Values estimated by a neural network for known or invented materials (not simulated directly):

C5Mo4Th2(10-1) slab (space group C2/m, monoclinic)
functional: ML-r²SCAN
surface energy σ: 1.81 J/m2

amorphous SiO2/HfO2 with a mixed-oxide dipole layer (50% Tc, 50% Zr, 3.6×10¹⁴ cations/cm²)
functional: ML-r²SCAN
remark: a learned potential made the glass; this method failed a lab check; the HfO2 is largely crystalline
Vt shift: -0.204 V

F6NbY (space group P1, triclinic)
functional: ML-r²SCAN
low-frequency dielectric constant: 5.92

MnScSi(031) slab (space group Pnma, orthorhombic)
functional: ML-r²SCAN
adsorption energy E_ads of H at the r2SCAN level: -1.06 eV

Ba2F7In (space group P212121, orthorhombic)
functional: ML-r²SCAN
remark: without LO-TO splitting
top zone-centre optical mode: 494 cm^-1

CuPd(110) bonded to Mg-terminated KMgF3(001)
functional: ML-r²SCAN+rVV10
remark: this method failed a lab check
interface separation energy: 0.60 J/m2

Al4RbSb3Te2 (space group P-4m2, tetragonal)
functional: ML-r²SCAN+rVV10
average electron effective mass: 0.38 m_0

glassy Ge28Se35Si9Te28
functional: an ML model of a learned potential
dens.: 4.45 g/cc

Pm-3m KZnF3(100) on P4/nmm BaZrN2(001)
functional: ML-r²SCAN+rVV10 with HSE06 band edges
valence band offset (KZnF3 relative to BaZrN2): -3.33 eV

cubic La2Hf2O7(110) with a cubic CdTe(100) overlayer
functional: ML-r²SCAN+rVV10 with HSE06 band edges
valence band offset (CdTe relative to La2Hf2O7): 2.47 eV

NiRuSb2(10-10) slab (space group P-3m1, trigonal)
functional: ML-r²SCAN
CO adsorption energy (r2SCAN): -1.75 eV

cubic Au(100) covered by cubic Ta(110)
functional: ML-r²SCAN+rVV10
remark: this method failed a lab check
work of separation per unit area: 4.16 J/m2